MgB2O4 (space group C222), O migration by the vacancy mechanism, charge: -2, path: the easiest; ML-r2SCAN on a learned potential's paths; migration energy barrier 0.9 eV
Ba2TeSe (space group P-4m2), Ba migration by the vacancy mechanism, charge: 2, path: the easiest; ML-r2SCAN+rVV10 on a learned potential's paths; migration energy barrier 1.2 eV
Cs5Rb4AuO (space group Cmcm), O migration by the vacancy mechanism, path: the easiest; ML-r2SCAN on a learned potential's paths; migration energy barrier 1.2 eV
tetragonal Ga$_2$Y$_4$O (space group I4/mmm, tetragonal), oxygen vacancy migration, ion charge: -2, path: the easiest; ML-r2SCAN+U on a learned potential's paths; migration energy barrier 2.3 eV
PbCaO3 (space group P4mm), Pb migration by the interstitial mechanism, charge: 2, path: the easiest; ML-r2SCAN on a learned potential's paths; migration energy barrier 0.4 eV
tetragonal silver selenogallate (space group I$\bar{4}$2d, tetragonal), silver vacancy migration, ion charge: 1, path: the easiest; ML-r2SCAN+rVV10 on a learned potential's paths; migration energy barrier 0.5 eV
orthorhombic scandium orthoaluminate (space group Pnma, orthorhombic), scandium vacancy migration, ion charge: 3, path: the easiest; ML-HSE06 on a learned potential's paths; migration energy barrier 3.4 eV
cubic indium mononitride, indium vacancy migration, ion charge: 3, path: the easiest; ML-HSE06 on a learned potential's paths; migration energy barrier 1.7 eV
hexagonal Dy$_5$O$_{10}$Se$_2$Br$_3$ (space group P6$_3$mc, hexagonal), bromine vacancy migration, ion charge: -1, path: the easiest; ML-HSE06 on a learned potential's paths; migration energy barrier 0.8 eV
zinc-blende cadmium monoxide, oxygen vacancy migration, ion charge: -3, path: the easiest; ML-HSE06 on a learned potential's paths; migration energy barrier 1.2 eV
cubic Au$_4$AlPt$_3$ (space group P$\bar{4}$3m, cubic), Al$_{\mathrm{i}}$ diffusion, ion charge: 3, path: the easiest; ML-r2SCAN+rVV10 on a learned potential's paths; migration energy barrier 1.0 eV
orthorhombic germanium(II) selenide (space group Pnma, orthorhombic), selenium vacancy migration, ion charge: -2, path: the easiest; ML-r2SCAN+rVV10 on a learned potential's paths; migration energy barrier 0.7 eV